According to ML-DFT (r2SCAN), tetragonal V₂W₂Os (#139) has a rms Fermi velocity of 5.31 ×10⁵ m/s.
According to ML-DFT (r2SCAN), Cu5RhGe2 (I4/mmm) has a cohesive energy with spin-orbit coupling of 4.07 eV/atom.
At the ML-DFT (r2SCAN) level, tetragonal Ti₃Mn₄Tl₆Ga₁₁ (#140) shows a states at Fermi level of 0.433 per eV per atom.
According to ML-DFT (r2SCAN), Y2IrAl3 (P63/mmc) has a cohesive energy of 5.20 eV/atom.
At the ML-r²SCAN+rVV10 level, K2TeCl6 (P21/c) shows a gap slope with pressure of -107 meV/GPa.
At the ML-DFT (r2SCAN) level, cubic Fe₂TiAu (#225) shows a states at Fermi level of 0.73 per eV per atom.
At the ML-DFT (r2SCAN) level, orthorhombic Sc₁₆Al₃CuRu₄ (#26) shows a rms Fermi velocity of 1.44 ×10⁵ m/s.
According to ML-DFT (r2SCAN), a neutral O vacancy in SrAcCaAsO6 (P4/nmm) has a change of the net moment by a vacancy of 0.000 μB.
At the ML-r²SCAN+SOC level, trigonal Ba₃SrHf₄Si₈O₂₈ (#144) shows a r2SCAN gap with the coupling of 5.66 eV.
At the ML-r²SCAN+rVV10 level, amorphous Se77Ti23 oxynitride with 25% N (remark: a learned potential made the glass) shows a mean bond length of 1.934 Å.
According to ML-DFT (r2SCAN), monoclinic BaAl₂HfO₆ (#15) has an elastic constant (C33) of 223 GPa.
According to ML-DFT (r2SCAN), monoclinic Sr₃Au₄Ga₂ (#12) has a reflectance (633 nm) of 56.6 %.
At the ML-DFT (r2SCAN) level, SrMgAgSn2 (Pmmn) (remark: probably metallic, and in good metals electrons carry most of the heat) shows a minimum lattice thermal conductivity of 0.501 W/(m K).
According to ML-r²SCAN+rVV10, orthorhombic CsPTeO₂ (#71) (calculated at 300 K) has a lattice thermal conductivity (c) of 0.79 W/(m K).
At the ML-DFT (r2SCAN) level, tetragonal Sr₃CaInGa₈Cu₂ (#121) shows a states at Fermi level of 0.352 per eV per atom.
According to ML-HSE06+SOC, InP/GaAs0.0625Sb0.9375 on In0.625Al0.375As(001) has an estimated first layer's gap of 1.31 eV.
At the ML-r²SCAN+U level, monoclinic Ca₂TiMnFe₂O₁₀ (#11) shows a log moment slope with log volume of 0.29.
At the ML-r²SCAN+U level, monoclinic Li₅Mn₅O₁₂ (#12) shows a net magnetic moment of 0.537 μB per atom.
At the ML-DFT (r2SCAN) level, tetragonal Co₃Ga (#139) shows an elastic constant (C12) of 154 GPa.
At the ML-DFT (r2SCAN) level, tetragonal TiAl₂Cu₁₆Si₉Sb (#107) shows an elastic constant (C11) of 217 GPa.
At the ML-r²SCAN+rVV10 shifted to the HSE06 gap level, monoclinic C₂₂H₁₄Br₂O (#7) shows an estimated onset above band gap of 0.049 eV.
At the ML-DFT (r2SCAN) level, CsAlGeO4 (Pna21) shows an estimated least direct gap slope with log volume of -4.27 eV.
At the ML-DFT (r2SCAN) level, tetragonal Ta₃C₂ (#127) shows a Debye temperature of the mean phonon frequency of 647 K.
At the ML-r²SCAN shifted to the HSE06 gap level, tetragonal iron(III) arsenate (#82) shows a refractive index at 589 nm (across c) of 1.71.